compound & method & remark & static dielectric constant \\
\hline
amorphous Ti42Ni30Bi28 oxide & ML-r2SCAN & a learned potential made the glass & 25.5 \\
amorphous Al67Si23Hf10 oxynitride with 46% N & ML-r2SCAN & a learned potential made the glass & 10.3 \\
amorphous Zn73Sc21Si6 oxide & ML-r2SCAN & a learned potential made the glass & 13.6 \\
a-Lu$_2$O$_3$-ZrO$_2$-TiO$_2$ (31.3 mol% ZrO$_2$ and 19.4 mol% TiO$_2$, balance Lu$_2$O$_3$) & ML-r2SCAN & a learned potential made the glass & 18.3 \\
amorphous Ag75Ga19In6 oxide & ML-r2SCAN & a learned potential made the glass & 16.2 \\
a-Si$_{0.93}$W$_{0.07}$O$_x$N$_y$ (N/(N+O) = 0.5) & ML-r2SCAN & a learned potential made the glass & 6.83 \\
a-Ta$_2$O$_5$-Al$_2$O$_3$ (29 mol% Al$_2$O$_3$, balance Ta$_2$O$_5$) & ML-r2SCAN & a learned potential made the glass & 14.2 \\
a-WO$_3$-Nb$_2$O$_5$-B$_2$O$_3$ (27.8 mol% Nb$_2$O$_5$ and 11.1 mol% B$_2$O$_3$, balance WO$_3$) & ML-r2SCAN & a learned potential made the glass & 12.9 \\
a-Sn$_{0.51}$Zr$_{0.49}$O$_2$ & ML-r2SCAN & a learned potential made the glass & 17.9 \\
a-K$_{0.73}$Si$_{0.27}$O$_x$N$_y$ (N/(N+O) = 0.4) & ML-r2SCAN & a learned potential made the glass & 9.9 \\
amorphous Al82Lu13Si5 oxide & ML-r2SCAN & a learned potential made the glass & 9.0 \\
a-CaO & ML-r2SCAN & a learned potential made the glass & 13.6 \\